Surrogate-model predictions

At the ML-predicted r2SCAN level, the Zr_Ca–V_Ca complex, q = 0 in CaF2 (fluorite-type) shows an energy barrier for diffusion (excluding formation) of 2.7 eV.

At the ML-HSE06 level, a nearest-neighbor pair of a Cu atom at an interstitial site and Lu at a Ge site in SiGe, ordered as zinc blende (the real alloy is random) shows a binding energy (positive if they attract) (between neutral defects) of 1.56 eV.

According to ML-HSE06, the nearest-neighbour configuration of substitutional Li on the W site and a single Ba atom replacing W in 2H-WSe2 (remark: shallow levels aren't counted) has a E_C − ε(0/-1) of 1.07 eV.

At the ML-estimated HSE06 level, an extra, interstitial lithium atom beside tellurium at an oxygen site in θ-Al2O3 (remark: shallow levels aren't counted) shows a (+4/+3) level measured from the valence band maximum of 0.2 eV.

According to surrogate HSE06, interstitial N beside a Sn atom occupying a C site in cubic diamond (C) (remark: shallow levels aren't counted) has a location of ε(+1/0) above the valence band edge of 1.98 eV.

According to ML-estimated HSE06, the Al_Si-Ga_O complex in alpha-quartz SiO2 in P3221 has an energy gain upon Al_Si(-1) + Ga_O(-1) → Al_Si–Ga_O(-2) of -1.5 eV.

According to ML-estimated HSE06, a single Cr interstitial immediately neighbouring a single Al atom replacing As in zinc-blende AlAs has a defect-pair binding energy for Al_As(0) + Cr_i(+1) → Al_As–Cr_i(+1) of 1.34 eV.

At the surrogate HSE06 level, interstitial Cu beside P at a La site in hexagonal La2O3 in P-3m1 (remark: shallow levels aren't counted) shows a ε(+4/+3) referenced to the valence band edge of 1.68 eV.

At the ML-HSE06 level, a nearest-neighbor pair of In on the Al site and substitutional Fe on the La sublattice in rhombohedral LaAlO3 (remark: shallow levels aren't counted) shows a position of the -2/-3 level above the VBM of 5.24 eV.

At the ML-estimated HSE06 level, one C atom in place of a host O atom directly beside Ca at a site normally held by Si in ZrSiO4 in I41/amd (remark: shallow levels aren't counted) shows an energy of the -1/-2 transition above the valence band top of 4.35 eV.

According to surrogate HSE06, substitutional Zn on the Ga site adjacent to P occupying one Ga site in zinc-blende GaSb has a binding energy (positive if they attract) (Fermi level at the valence band's top) of 0.47 eV.

According to surrogate HSE06, a Ti_Ga substitution beside Cl replacing a N atom in hexagonal GaN (remark: shallow levels aren't counted) has a (+2/0) level measured from the valence band maximum of 2.99 eV.

At the ML-estimated HSE06 level, a complex of Mg in place of one Ga atom and substitutional Na on the Ga sublattice in zinc-blende GaP (remark: shallow levels aren't counted) shows a E_C − ε(-1/-2) of 1.65 eV.

According to estimated HSE06, manganese substituting for aluminum next to an oxygen atom at an interstitial site in wurtzite AlN in P63mc has an association energy for Mn_Al(0) + O_i(0) → Mn_Al–O_i(0) of 0.86 eV.

At the ML-predicted r2SCAN level, interstitial Co atoms with charge +3 in LiTaO3 in R3c (rhombohedral) shows a migration barrier of 2.25 eV.

According to surrogate HSE06, one Lu atom in place of a host Hf atom and substitutional Mg on the Hf site on neighbouring sites in monoclinic HfO2 in P21/c has a fixed-charge binding energy (q = +2) of 0.7 eV.